These calculated values have been blurred a little, so none is exact.

The short answer is that the approximate DFT-r2SCAN highest saddle-point energy for solute jumps for the Au–vacancy pair moving on the Ag sublattice in fcc elemental silver is 0.21 eV.
For the highest saddle-point energy for solute jumps of the Ga–vacancy pair moving on the Si sublattice in diamond-cubic silicon (neutral charge state, unpaired electrons: 1), approximate DFT-r2SCAN yields about 0.5 eV.
Density functional theory with approximate DFT-r2SCAN puts the highest saddle-point energy for solute jumps for the Cd–vacancy pair moving on the Mg sublattice in rock salt magnesia (2- charge state) at 1.2 eV.
Going by approximate DFT-r2SCAN, the highest saddle-point energy for solute jumps for the Cl–vacancy pair moving on the Te sublattice in zinc blende cadmium telluride (3+ charge state) (remark: The guest and the vacancy have formal charges of one sign, so they may repel, and be kept together only by the definition; The lowest form's or the saddle's largest moves, in the smaller cell and then in HSE06, add up to over 0.8 Å, so HSE06's value is less sure) should be about 0.0 eV.
Based on approximate DFT-r2SCAN, the highest saddle-point energy for solute jumps for the S–vacancy pair moving on the O sublattice in bixbyite indium sesquioxide (2+ charge state) is estimated at about 2.41 eV.
What does approximate DFT-r2SCAN give for the highest saddle-point energy for solute jumps of the Ge–vacancy pair moving on the Ni sublattice in fcc nickel? 1.1 eV.
With exchange and correlation described by approximate DFT-HSE06, the highest saddle-point energy for solute jumps for Al migration by the vacancy mechanism in GaSb (F-43m, zinc-blende, on Ga's site, paired with a vacancy of Ga, charge -3) is 1.87 eV.
With exchange and correlation described by approximate DFT-HSE06, the highest saddle-point energy for solute jumps for N migration by the vacancy mechanism in SiC (F-43m, 3C, on C's site, paired with a vacancy of C, charge +1) is 3.30 eV.
This section concerns the C–vacancy pair moving on the O sublattice in hexagonal lanthanum(III) oxide (neutral charge state), whose highest saddle-point energy for solute jumps in approximate DFT-HSE06 is 1.29 eV.
Next is the N–vacancy pair moving on the O sublattice in zircon-type hafnium orthosilicate (1- charge state) (remark: At the highest saddle the closed shell isn't the lowest electronic state), where approximate DFT-HSE06 puts the highest saddle-point energy for solute jumps at about 4.2 eV.
